amorphous Al82B16H2 at 2.493 g/cm³ / ML-r2SCAN+rVV10 (remark: a learned potential made the glass) / Young's modulus: 125 GPa
amorphous Ge58Si23Ba11P8 oxide / ML-r2SCAN+rVV10 (remark: a learned potential made the glass) / Young's modulus: 50.7 GPa
Ta17Se83 glass / ML-r2SCAN+rVV10 (remark: a learned potential made the glass) / Young's modulus: 19.2 GPa
65.8HfO2–20.8B2O3–13.4Na2O glass (mol%) / ML-r2SCAN+rVV10 (remark: a learned potential made the glass) / Young's modulus: 91 GPa